Estimated by a model fitted to DFT

Calculations on P42/mmc PtS(101) on R-3c LaAlO3(01-12) with ML-r2SCAN+rVV10 yield a work of separation of 0.88 J m-2. With ML-r2SCAN+rVV10, we obtain for a film of CsCl-type PrHg(110) on tetragonal NbP(103) a work of separation of 2.14 J m-2. Calculations on a film of fcc Pt(111) on orthorhombic GeAsSe(001) with ML-r2SCAN+rVV10 (remark: this method failed a lab check: work of separation) yield a work of separation of 1.42 J m-2. With ML-r2SCAN+rVV10, we obtain for I-42m V3S(101) on R-3c TeO3(01-12) (remark: this method failed a lab check: work of separation) a work of separation of 7.64 J m-2. With ML-r2SCAN+rVV10, we obtain for a film of hexagonal GaN(11$\bar{2}$0) on chalcopyrite MgGeAs$_{2}$(001) a work of separation of 1.23 J m-2. With ML-r2SCAN+rVV10, we obtain for a film of orthorhombic Si$_{2}$N$_{2}$O(110) on SiO$_{2}$(110) (I$\bar{4}$2d) a work of separation of 4.12 J m-2. Calculations on P63/mmc Tm(10-11) on Fm-3m SrF2(111) with ML-r2SCAN+rVV10 (remark: this method failed a lab check: work of separation) yield a work of separation of 1.02 J m-2. Calculations on Fd-3m LiGa(110) on Fm-3m ScB12(110) with ML-r2SCAN+rVV10 yield a work of separation of 2.74 J m-2. Calculations on P63/mmc PtSn(10-10) on Fm-3m Rh(110) with ML-r2SCAN+rVV10 yield a work of separation of 3.25 J m-2. With ML-r2SCAN+rVV10, we obtain for Im-3m V(110) on Fddd TiSi2(001) a work of separation of 5.05 J m-2. With ML-r2SCAN+rVV10, we obtain for a film of cubic LaB$_{6}$(111) on orthorhombic SrCaSi(100) (remark: this method failed a lab check: work of separation) a work of separation of 1.03 J m-2. With ML-r2SCAN+rVV10, we obtain for Fm-3m HgPo(110) on I4/mcm Nb5Ge3(110) a work of separation of 2.55 J m-2. Calculations on a film of rhombohedral CsICl$_{2}$(01$\bar{1}$2) on rhombohedral Ba$_{3}$Nb$_{2}$O$_{8}$(0001) with ML-r2SCAN+rVV10 yield a work of separation of 0.26 J m-2. With ML-r2SCAN+rVV10, we obtain for I4/mmm Mn2Au(110) on R-3m KYS2(0001) (remark: this method failed a lab check: work of separation) a work of separation of 0.25 J m-2. Calculations on F-43m BAs(111)A on Fd-3m Si(111) with ML-r2SCAN+rVV10 yield a work of separation of 2.49 J m-2. Calculations on a film of orthorhombic La$_{2}$TiO$_{5}$(100) on orthorhombic V$_{2}$MoO$_{8}$(010) with ML-r2SCAN+rVV10 yield a work of separation of 2.16 J m-2. Calculations on a film of fcc Pd(111) on 1T-PtTe$_{2}$(0001) with ML-r2SCAN+rVV10 yield a work of separation of 2.02 J m-2. Calculations on a film of tetragonal Cu$_{2}$ZnGeSe$_{4}$(001) on perovskite NdScO$_{3}$(101) with ML-r2SCAN+rVV10 yield a work of separation of 1.14 J m-2. With ML-r2SCAN+rVV10, we obtain for a film of tetragonal FePt(001) on bcc Ta(110) a work of separation of 6.02 J m-2. With ML-r2SCAN+rVV10, we obtain for Pnnm Zr2Se(010) on Pmn21 Cu2ZnSiS4(010) (remark: this method failed a lab check: work of separation) a work of separation of 1.67 J m-2. With ML-r2SCAN+rVV10, we obtain for a film of bcc Ta(100) on orthorhombic LaInO$_{3}$(100) (remark: this method failed a lab check: work of separation) a work of separation of 3.25 J m-2. With ML-r2SCAN+rVV10, we obtain for a film of rock-salt LiI(110) on orthorhombic ScAlO$_{3}$(001) a work of separation of 0.71 J m-2. With ML-r2SCAN+rVV10, we obtain for a film of fcc Al(111) on cubic Cs$_{2}$SnCl$_{6}$(111) (remark: this method failed a lab check: work of separation) a work of separation of 0.78 J m-2. Calculations on P63/mmc ScAl3C3(0001) on P63/mmc BN(0001) with ML-r2SCAN+rVV10 yield a work of separation of 0.63 J m-2.